| formula | symmetry | method | estimated SOC-corrected minimum direct gap [eV] |
|---|---|---|---|
| Ag2CdSiTe2Se2 | Fmm2, #42 | ML-HSE06 | 0.80 |
| CaLa2PdO6 | P2_1/c, #14 | ML-HSE06 | 3.63 |
| SrReO4I | Pmn2_1, #31 | ML-HSE06 | 2.78 |
| SrRuO3Cl | P-1, #2 | ML-r2SCAN+rVV10 | 1.11 |
| C14H19NO4 | P-1 | ML-r²SCAN | 3.22 |
| Ge3Sn2O10 | Cmm2 | ML-GW (G₀W₀@r2SCAN) | 3.66 |
| GaNi12B3P4O28 | Cm | ML-GW (G₀W₀@r2SCAN) | 4.26 |
| Na2LiYF6 | R3, #146 | ML-HSE06 | 9.07 |